Machine-learning estimates, not calculations

Crystal & Method & Remark & Interface separation energy [J m⁻²] \\
\hline
β-W(111)/bcc Cr(111) & ML-predicted r²SCAN+rVV10 & - & 5.51 \\
Fm-3m CeO2(111) on P42/mnm MgF2(110) & ML-predicted r²SCAN+rVV10 & - & 0.67 \\
rock-salt LuN(100)/cubic CaO(100) & ML-predicted r²SCAN+rVV10 & - & 2.35 \\
Pm-3m HoHg(110) on P4/mbm Nb3Si2(100) & ML-predicted r²SCAN+rVV10 & - & 2.86 \\
monoclinic Pd7Se2(10-1)/pyroxene-type BiGaO3(001) & ML-predicted r²SCAN+rVV10 & this method failed a lab check: work of separation & 1.01 \\
cubic KBr(100)/orthorhombic Te2SO7(010) & ML-predicted r²SCAN+rVV10 & - & 0.13 \\
Pnma Co2Si(001) on Pnma TiSi(110) & ML-predicted r²SCAN+rVV10 & - & 4.31 \\
P63/mcm Nb5N6(0001) on R-3m Sb(0001) & ML-predicted r²SCAN+rVV10 & - & 1.47 \\